Estimates for ideal, clean interfaces

crystal  theory  remark  work of separation per unit area [J m⁻²]
B2 TlCl(110)/orthorhombic Sr2PdO3(001) interface  surrogate r2SCAN+rVV10  -  0.5
oP10-CrB4(101)/tetragonal NbPd3(001) interface  surrogate r2SCAN+rVV10  -  4.6
cubic CsH(100)/rhombohedral SrNiF6(11-20) interface  surrogate r2SCAN+rVV10  -  1.1
P-6m2 MoP(10-11) on P-3m1 PtTe2(0001)  surrogate r2SCAN+rVV10  -  1.5
cubic Tl2PtCl6(111)/rhombohedral Ba3Nb2O8(0001) interface  surrogate r2SCAN+rVV10  -  0.4
Pm-3m RbAu(110) on Fm-3m K2Te(110)  surrogate r2SCAN+rVV10  -  0.5
hexagonal Hf(0001)/cubic YPt3(110) interface  surrogate r2SCAN+rVV10  -  5.5
P6/mmm NbAu2(11-20) on C2/c ZrMo2O8(001)  surrogate r2SCAN+rVV10  this method failed a lab check: work of separation  1.6
tetragonal Ti4O5(101)/cubic GaP(111)B interface  surrogate r2SCAN+rVV10  this method failed a lab check: work of separation  2.9
P-421m AgYTe2(001) on Fd-3m Ca2Ta2O7(110)  surrogate r2SCAN+rVV10  -  0.6
β-Co(110)/face-centered cubic Rh(100) interface  surrogate r2SCAN+rVV10  -  4.3
tetragonal VNi3(112)/cubic PrH2(110) interface  surrogate r2SCAN+rVV10  -  2.5
orthorhombic Cu2SnTe3(010)/rhombohedral HgIn(10-14) interface  surrogate r2SCAN+rVV10  -  0.7
cubic Pd3Sn(110)/tetragonal AgInS2(110) interface  surrogate r2SCAN+rVV10  this method failed a lab check: work of separation  1.7
hexagonal LaZn5(11-21)/tetragonal HfH2(101) interface  surrogate r2SCAN+rVV10  -  2
cubic TbHg(111)/tetragonal Mo3B2(100) interface  surrogate r2SCAN+rVV10  -  3.5
tetragonal Zr2Ni(110)/cubic Cu3Au(100) interface  surrogate r2SCAN+rVV10  -  3.6
cubic Rb2S(110)/tetragonal CuInS2(110) interface  surrogate r2SCAN+rVV10  -  0.9
inverse perovskite Ti3InN(111)/rhombohedral SnSb2Te4(0001) interface  surrogate r2SCAN+rVV10  this method failed a lab check: work of separation  1.8
β-Co(100)/tetragonal TiGa3(101) interface  surrogate r2SCAN+rVV10  -  3.8
P63/mmc PdTe(10-11) on P-3m1 Ta2C(01-11)  surrogate r2SCAN+rVV10  -  2.4
P21/c Pt5Se4(001) on Fd-3m Si(111)  surrogate r2SCAN+rVV10  this method failed a lab check: work of separation  2
orthorhombic VB(111)/tetragonal InGaAs2(001) [zincblende (100)] interface  surrogate r2SCAN+rVV10  this method failed a lab check: work of separation  1.8
3C-Ag(111)/rhombohedral NaNO3(0001) interface  surrogate r2SCAN+rVV10  this method failed a lab check: work of separation  0.4